Estimated by a model fitted to DFT

the NiS (112̄0)/SrAg₅ (0001) interface was studied in estimated r2SCAN+rVV10, where its interface separation energy equals 1.72 J m-2. Within estimated r2SCAN+rVV10, F-43m TiPtGe(110) on R-3m RbDyO2(10-14) is found to have an interface separation energy of 1.49 J m-2. P-3m1 CaCd2As2(10-11) on Pm-3m RbMnF3(100) was studied in estimated r2SCAN+rVV10, where its interface separation energy equals 0.79 J m-2. the CoAl (110)/Fe2P-type Pd₂Si (0001) interface was studied in estimated r2SCAN+rVV10 (remark: this method has passed no lab check, and failed one on pairs that react), where its work of interfacial separation per unit area equals 3.27 J m-2. Within estimated r2SCAN+rVV10, the YPt₃ (100)/Fe₃Al (100) interface is found to have an interface separation energy of 5.4 J m-2. Within estimated r2SCAN+rVV10, the Rh (100)/KLaTe₂ (112̄0) interface (remark: this method failed a lab check: work of separation) is found to have an interface separation energy of 1.96 J m-2. the FePt (101)/FeP₂ (010) interface was studied in estimated r2SCAN+rVV10 (remark: this method failed a lab check: work of separation), where its interface separation energy equals 3.05 J m-2. the InS (100)/cubic CdS (110) interface was studied in estimated r2SCAN+rVV10, where its interface separation energy equals 0.59 J m-2. Within estimated r2SCAN+rVV10, P63/mcm Hf5Ge3(10-10) on Pnma PtSi(101) is found to have an interface separation energy of 3.81 J m-2. the FeNi (100)/LiCl (100) interface was studied in estimated r2SCAN+rVV10 (remark: this method failed a lab check: work of separation), where its interface separation energy equals 0.56 J m-2. the IrSi (101)/InBr (010) interface was studied in estimated r2SCAN+rVV10 (remark: this method failed a lab check: work of separation), where its interface separation energy equals 0.9 J m-2. Within estimated r2SCAN+rVV10, the HfRu (111)/In (101) interface is found to have an interface separation energy of 3.42 J m-2. the AuSn₄ (010)/CuGaO₂ (011̄2) interface was studied in estimated r2SCAN+rVV10 (remark: this method failed a lab check: work of separation), where its interface separation energy equals 0.53 J m-2. Within estimated r2SCAN+rVV10, Fm-3m ZrN(100) on I4/m Nb5Se4(100) is found to have an interface separation energy of 0.8 J m-2. the Sc (0001)/ZrO₂ (101) (tetragonal zirconia type) interface was studied in estimated r2SCAN+rVV10 (remark: this method failed a lab check: a work of adhesion's change between two substrates), where its work of interfacial separation per unit area equals 2.3 J m-2. Within estimated r2SCAN+rVV10, P63/mmc Ta3AlC2(0001) on I4/mmm La2O2Te(103) (remark: this method failed a lab check: work of separation) is found to have an interface separation energy of 1.72 J m-2. the Pt₃Sn (111)/La-terminated X1 oxyorthosilicate-type La₂SiO₅ (010) interface was studied in estimated r2SCAN+rVV10 (remark: this method failed a lab check: a work of adhesion's change between two substrates), where its work of interfacial separation per unit area equals 0.98 J m-2. the TbN (100)/Mg₃BN₃ (101̄2) interface was studied in estimated r2SCAN+rVV10, where its interface separation energy equals 1.68 J m-2. Within estimated r2SCAN+rVV10, the K (110)/sinoite-type Si₂N₂O (110) interface (remark: this method failed its lab check) is found to have a work of interfacial separation per unit area of 1.2 J m-2. Within estimated r2SCAN+rVV10, Be(0001) on LaOBr(001) (matlockite structure) (remark: this method failed a lab check: a work of adhesion's change between two substrates) is found to have a work of interfacial separation per unit area of 0.19 J m-2. Within estimated r2SCAN+rVV10, the TbZn (100)/BP (110) interface (remark: this method failed a lab check: work of separation) is found to have an interface separation energy of 2.99 J m-2. the Na₃OCl (100)/Cu₂CdGeTe₄ (001) interface was studied in estimated r2SCAN+rVV10, where its interface separation energy equals 0.89 J m-2. the WC (101̄1)/ZnAs (100) interface was studied in estimated r2SCAN+rVV10 (remark: this method failed a lab check: work of separation), where its interface separation energy equals 2.35 J m-2. the Hf (101̄1)/AlInP₂ (112) [zincblende (110)] interface was studied in estimated r2SCAN+rVV10 (remark: this method failed a lab check: work of separation), where its interface separation energy equals 2.65 J m-2.